Machine-learning estimates for real and hypothetical materials (not simulated directly):

With ML-r2SCAN+rVV10, we obtain for Mo2B (101) on top of ZrTe (11-20) a work function of Mo2B minus that of ZrTe of 0.45 eV.
Calculations on CrB4 (001) on top of TiAl (101) with ML-r2SCAN+rVV10 yield a work function of CrB4 minus that of TiAl of 0.46 eV.
With ML-r2SCAN+rVV10, we obtain for Ta (111) on top of Ti (0001) a work function of Ta minus that of Ti of -0.66 eV.
With ML-r2SCAN+rVV10, we obtain for Nb3Te4 (10-10) on top of tetragonal MoO2 (101), coincidence cell 3 a work function of Nb3Te4 minus that of MoO2 of 0.07 eV.
Calculations on P-421c Pd4Se(100) on Pnma MoGe2(001) with ML-r2SCAN+rVV10 yield a work function of Pd4Se minus that of MoGe2 of 0.56 eV.
Calculations on Dy (10-10) on top of Co2Al9 (001) with ML-r2SCAN+rVV10 yield a work function of Dy minus that of Co2Al9 of -0.92 eV.
Calculations on Fm-3m ScSe(100) on R-3m Y2C(0001) with ML-r2SCAN+rVV10 yield a work function of ScSe minus that of Y2C of -0.97 eV.
Calculations on Ti3Ge (110) on top of MgCu2 (100), coincidence cell 2 with ML-r2SCAN+rVV10 yield a work function of Ti3Ge minus that of MgCu2 of -0.55 eV.